Compound  Functional  Remark  Result
Zn$_{0.25}$Mg$_{0.75}$S–ZnS$_{0.125}$Se$_{0.875}$ heterointerface, strained to GaAs (001)  ML-HSE06+SOC  this method failed a lab check  conduction band offset ΔE$_c$ (positive if lower in Zn$_{0.25}$Mg$_{0.75}$S) -0.4 eV
In$_{0.625}$Al$_{0.375}$As$_{0.5}$Sb$_{0.5}$–In$_{0.875}$Ga$_{0.125}$P$_{0.75}$Sb$_{0.25}$ heterointerface, strained to GaSb (001)  ML-HSE06+SOC  this method failed a lab check  conduction band offset ΔE$_c$ (positive if lower in In$_{0.625}$Al$_{0.375}$As$_{0.5}$Sb$_{0.5}$) -0.3 eV
Zn$_{0.75}$Mg$_{0.25}$S$_{0.0625}$Te$_{0.9375}$–In$_{0.125}$Al$_{0.125}$Ga$_{0.75}$Sb heterointerface, strained to InAs (001)  ML-HSE06+SOC  this method failed a lab check  conduction band offset ΔE$_c$ (positive if lower in Zn$_{0.75}$Mg$_{0.25}$S$_{0.0625}$Te$_{0.9375}$) -0.5 eV
Zn$_{0.125}$Cd$_{0.875}$Se–Zn$_{0.5}$Mg$_{0.5}$Se$_{0.625}$Te$_{0.375}$ heterointerface, strained to Zn$_{0.25}$Cd$_{0.75}$Se (001)  ML-HSE06+SOC  this method failed a lab check  conduction band offset ΔE$_c$ (positive if lower in Zn$_{0.125}$Cd$_{0.875}$Se) 1.0 eV
ZnO–In$_{0.1875}$Al$_{0.25}$Ga$_{0.5625}$N heterointerface, strained to GaN (10$\bar{1}$0)  ML-HSE06+SOC  this method failed a lab check  conduction band offset ΔE$_c$ (positive if lower in ZnO) 0.1 eV
Al$_{0.75}$Ga$_{0.25}$As$_{0.25}$Sb$_{0.75}$–Al$_{0.125}$Ga$_{0.875}$As$_{0.5625}$Sb$_{0.4375}$ heterointerface, strained to GaSb (001)  ML-HSE06+SOC  this method failed a lab check  conduction band offset ΔE$_c$ (positive if lower in Al$_{0.75}$Ga$_{0.25}$As$_{0.25}$Sb$_{0.75}$) -0.7 eV
In$_{0.1875}$Al$_{0.8125}$As$_{0.3125}$Sb$_{0.6875}$–GaSb heterointerface, strained to GaSb (001)  ML-HSE06+SOC  this method failed a lab check  conduction band offset ΔE$_c$ (positive if lower in In$_{0.1875}$Al$_{0.8125}$As$_{0.3125}$Sb$_{0.6875}$) -0.4 eV
CdSe–In$_{0.5}$Ga$_{0.5}$As heterointerface, strained to InP (110)  ML-HSE06+SOC  this method failed a lab check  conduction band offset ΔE$_c$ (positive if lower in CdSe) 0.0 eV